| crystal | space group | theory | result |
|---|---|---|---|
| NaH3F4 | R-3c | ML-DFT (r2SCAN) | hole mass (in the ab plane) 13.6 m_e |
| YHo3S6 | P21/m | ML-DFT (r2SCAN) | hole polaron mass 0.99 m_e |
| NbAuBi | Fddd | ML-DFT (r2SCAN) | resistivity times mean free path along worst axis 48.5 ×10⁻¹⁶ Ω m² |
| MnHf2S6 | P-3m1 | ML-DFT (r2SCAN) | magnetisation 0.076 T |
| Mg2TaPt3Sb3 | Cc | ML-DFT (r2SCAN) | estimated least direct gap with spin-orbit coupling 0.33 eV |
| ScHfInGa | Pm | ML-DFT (r2SCAN) | elastic constant (C33) 162 GPa |
| RbAgNpS3 | Cmcm | ML-r2SCAN+rVV10 | distance to the next valence band of its spin 0.014 eV |
| SrSnBr4 | C2/m | ML-r2SCAN + SOC | conduction spin splitting coefficient α 0.0000 eV Å |
| SrIrGe | Cmce | ML-DFT (r2SCAN) | interband ε2 (1.25 eV) 19.0 |
| CsCuF3 | Cm | ML-r2SCAN + SOC | valence spin splitting 0.61 meV |
| ZnFeAs(PO4)3 | Cc | ML-r2SCAN+U shifted to the HSE06 gap | onset of direct absorption at 1 per μm 3.16 eV |
| Ca5LaAl6 | Immm | ML-DFT (r2SCAN) | unscreened plasma energy of free electrons 4.02 eV |